Task: estimate the ML-r2SCAN result for amorphous B–Si–Al–O–N (17 at.% B, 12.9 at.% Si, 11.6 at.% Al, 38 at.% O and 20.5 at.% N) (remark: a learned potential made the glass).
Answer: low-frequency dielectric constant 5.92

Q: What does ML-r2SCAN give for amorphous Sr oxynitride with 46% N (remark: a learned potential made the glass)?
A: The low-frequency dielectric constant is 15.9.

Task: estimate the ML-r2SCAN result for amorphous GeSiSbSe (atomic ratio Ge:Si:Sb:Se = 17:15:6:62) (remark: a learned potential made the glass).
Answer: low-frequency dielectric constant 10.0

Task: estimate the ML-r2SCAN result for amorphous Nb16.1Lu11.7Al5.7O66.4 (remark: a learned potential made the glass).
Answer: low-frequency dielectric constant 17.0

Q: What does ML-r2SCAN give for amorphous Si22.4B8.4Zn4.8Ca1.1O63.3 (remark: a learned potential made the glass)?
A: The low-frequency dielectric constant is 4.72.

Task: estimate the ML-r2SCAN result for amorphous Ge45Sb3Se52 (remark: a learned potential made the glass).
Answer: low-frequency dielectric constant 19.8

Q: What does ML-r2SCAN give for amorphous Zn27.7Ga12.3P4O56 (remark: a learned potential made the glass)?
A: The low-frequency dielectric constant is 11.2.

Q: What does ML-r2SCAN give for amorphous In22.5Ge6.7W6O64.9 (remark: a learned potential made the glass)?
A: The low-frequency dielectric constant is 14.4.

Task: estimate the ML-r2SCAN result for amorphous Li40.2Sr15.4La3.6O40.8 (remark: a learned potential made the glass).
Answer: low-frequency dielectric constant 12.0

Task: estimate the ML-r2SCAN result for amorphous Ga79Sn10W6In5 oxide (remark: a learned potential made the glass).
Answer: low-frequency dielectric constant 12.1

Task: estimate the ML-r2SCAN result for amorphous Si16Ge16Mg2O66 (remark: a learned potential made the glass).
Answer: low-frequency dielectric constant 4.99

Q: What does ML-r2SCAN give for amorphous Ta14Se86 (remark: a learned potential made the glass)?
A: The low-frequency dielectric constant is 11.1.

Q: What does ML-r2SCAN give for amorphous Al63Si37 oxynitride with 79% N (remark: a learned potential made the glass)?
A: The low-frequency dielectric constant is 9.6.

Q: What does ML-r2SCAN give for amorphous Sc23Si14.1O62.8 (remark: a learned potential made the glass)?
A: The low-frequency dielectric constant is 12.0.

Task: estimate the ML-r2SCAN result for amorphous Hf–Ge–O–N (22.3 at.% Hf, 16.2 at.% Ge, 30.8 at.% O and 30.8 at.% N) (remark: a learned potential made the glass).
Answer: low-frequency dielectric constant 18.5

Q: What does ML-r2SCAN give for amorphous Lu19Hf17.5O63.5 (remark: a learned potential made the glass)?
A: The low-frequency dielectric constant is 17.0.